ML-DFT (r2SCAN) gives orthorhombic GdZr₂Mo₂O₁₂ in Iba2 an ε_∞ of 4.02.

ML-r2SCAN+rVV10 gives a-(Sc₂O₃)₀.₄₆(ZnO)₀.₄₃₈(TiO₂)₀.₁₀₂ (remark: a learned potential made the glass) a formation energy per atom of -3.19 eV atom⁻¹.

ML-HSE06 + SOC predicts that the junction between InP₀.₀₆₂₅As₀.₉₃₇₅ and InSb₀.₀₆₂₅P₀.₉₃₇₅ on a (110) In₀.₃₇₅Al₀.₆₂₅As substrate (remark: this method failed a lab check) has a conduction band offset (second layer relative to the first layer) of 0.35 eV.

ML-r2SCAN+rVV10 with HSE06 band edges gives ML GaTe supported on Y (101̄0) (remark: this method failed a lab check) an electron Schottky barrier of 1.23 eV.

ML-r2SCAN with HSE06 band edges gives a PdGe contact on GaN (0001̄) (remark: this method failed a lab check) an electron Schottky barrier of 1.33 eV.

ML-DFT (r2SCAN) gives orthorhombic BaLi₃TiH₆ in Pmn2₁ an electron effective mass of 1.61 mₑ.

ML-r2SCAN+rVV10 gives tetragonal Cr₃GaAg₄GeTe₁₀ in P4̄ a modulus of rigidity of 13.5 GPa.

ML-RPBE predicts that the (0001) surface of Rh2NiB5 in R-3m has an OH adsorption energy (RPBE) of 0.05 eV.